Within ML-r2SCAN+U, Na2O2·8H2O [#15] is found to have an average phonon frequency of 1095 cm⁻¹.
Mg3ScAlO6 (magnesium scandium aluminum oxide) [#1] was studied in ML-DFT-r2SCAN, where its average phonon frequency equals 409 cm⁻¹.
Th3TiSi4 (thorium titanium silicide) [#166] was studied in ML-DFT-r2SCAN, where its average phonon frequency equals 190 cm⁻¹.
C5H9EuN2O8 [#20] was studied in ML-DFT-r2SCAN, where its average phonon frequency equals 999 cm⁻¹.
Within ML-DFT-r2SCAN, WNa2Te4O12 [#15] is found to have an average phonon frequency of 335 cm⁻¹.
SrSc2O2 (strontium scandium oxide) [#4] was studied in ML-DFT-r2SCAN, where its average phonon frequency equals 264 cm⁻¹.
Cs2NiF4 (cesium nickel fluoride) [#14] was studied in ML-DFT-r2SCAN, where its average phonon frequency equals 189 cm⁻¹.
ZrMo2O8 [Pmn21] was studied in ML-DFT-r2SCAN, where its average phonon frequency equals 380 cm⁻¹.
NaCrW2O8 (sodium chromium tungsten oxide) [#15] was studied in ML-DFT-r2SCAN, where its average phonon frequency equals 394 cm⁻¹.
Ca3Th2P6Ir4Rh6 [Amm2] was studied in ML-DFT-r2SCAN, where its average phonon frequency equals 190 cm⁻¹.
Ag2Y14PSe17O7 [#12] was studied in ML-DFT-r2SCAN, where its average phonon frequency equals 186 cm⁻¹.
Sr3Nb2MoO9 [P-3m1] was studied in ML-r2SCAN+U, where its average phonon frequency equals 310 cm⁻¹.
Within ML-DFT-r2SCAN, BaYP6WN11 [#44] is found to have an average phonon frequency of 527 cm⁻¹.
Bi3LaSe6 [C2/c] was studied in ML-r2SCAN+rVV10, where its average phonon frequency equals 105 cm⁻¹.
Within ML-DFT-r2SCAN, LaMg4Au7O12 [Pca21] is found to have an average phonon frequency of 309 cm⁻¹.
ordered CoSb0.75As0.25 [#215] was studied in ML-r2SCAN+rVV10, where its average phonon frequency equals 171 cm⁻¹.